Learned estimates of DFT results for possibly hypothetical materials:

Formula & Method & Remark & Result \\
\hline
Pmn21 Ag3PSe4(010) on Pbam Bi2Al4O9(010) & ML-r2SCAN+rVV10 with HSE06 band edges & - & E$_{v}$(Ag$_{3}$PSe$_{4}$) - E$_{v}$(Bi$_{2}$Al$_{4}$O$_{9}$) 1.47 eV \\
P42/mnm MgF2(110) on P4/nmm BiOF(001) & ML-r2SCAN+rVV10 with HSE06 band edges & - & E$_{v}$(MgF$_{2}$) - E$_{v}$(BiOF) -2.39 eV \\
cubic BN (100)/NaH (100) heterojunction & ML-r2SCAN+rVV10 with HSE06 band edges & - & E$_{v}$(BN) - E$_{v}$(NaH) 1.41 eV \\
RbPrSe$_{2}$ (10-14)/hexagonal MoS$_{2}$ (0001) heterojunction & ML-r2SCAN+rVV10 with HSE06 band edges & 4f levels left out & E$_{v}$(RbPrSe$_{2}$) - E$_{v}$(MoS$_{2}$) 0.54 eV \\